crystal & space group & system & theory & remark & result \\
\hline
Bi7GaSi8O28 & C2 & - & ML-r²SCAN & without LO-TO splitting & top zone-centre optical mode 1064 cm⁻¹ \\
69.7Y2O3-13.8La2O3-16.5ZrO2 glass (mol%) & - & - & ML-r²SCAN+rVV10 & a learned potential made the glass & mass per unit volume 5.31 g/cm³ \\
Ca6Cd2HgBi6 & Cmc21 & - & ML-r²SCAN+rVV10 & - & estimated bandgap 0.06 eV \\
Y3Hf4AlN7 & Pm-3m & - & ML-r²SCAN, from the Fermi surface & - & ⟨ħω_p⟩ 4.97 eV \\
Cu11As & P4/mmm & - & ML-r²SCAN & - & shear modulus G 45.3 GPa \\
1L WSi2N4/Td-WTe2 & - & - & ML-r²SCAN+rVV10 with HSE06 band edges & this method failed a lab check & φBn 1.58 eV \\
barium digermanide (BaGe2) & Fd-3m & (331) facet & ML-r²SCAN & - & workfunction 2.78 eV \\
Sr6Mg2Ag4SnGe & P-3 & - & ML-r²SCAN & - & estimated bandgap 0.00 eV \\